PaBa$_{2}$N$_{3}$ (C2/m, monoclinic) by ML-HSE -> estimated band gap E$_{g}$ 1.43 eV
amorphous Al$_{2}$O$_{3}$/La$_{2}$O$_{3}$-doped SiO$_{2}$ (12 mol% Al$_{2}$O$_{3}$ and 2.3 mol% La$_{2}$O$_{3}$) by ML-r²SCAN (remark: a learned potential made the glass) -> form. energy -2.98 eV per atom